Machine-learning estimates, not calculations

We ran surrogate r2SCAN+rVV10 on Co₂AlSi₂ (112̄0)/Nb₄AlC₃ (0001) and found that its work of separation is 4.29 J/m². When PtSn (101̄0)/CsICl₂ (112̄0) is calculated with surrogate r2SCAN+rVV10 (remark: this method failed a lab check: work of separation), the work of separation is 0.34 J/m². When SiGe (110)/ScF₃ (100) is calculated with surrogate r2SCAN+rVV10, the work of separation is 0.95 J/m². When AgScO₂ (112̄0)/FeAs₂ (010) is calculated with surrogate r2SCAN+rVV10, the work of separation is 0.69 J/m². When I4/mcm Zr2Ni(101) on Fm-3m Ag(100) is calculated with surrogate r2SCAN+rVV10, the work of separation is 2.65 J/m². When C2/m AlNbO4(001) on Pnma SrV2O6(100) is calculated with surrogate r2SCAN+rVV10, the work of separation is 0.5 J/m². When Pm-3m LaZn(100) on Ima2 Sr2In2O5(100) is calculated with surrogate r2SCAN+rVV10 (remark: this method failed a lab check: work of separation), the work of separation is 3.83 J/m². When TiGa₃ (001)/SrTiO₃ (110) is calculated with surrogate r2SCAN+rVV10 (remark: this method failed a lab check: work of separation), the work of separation is 1.63 J/m².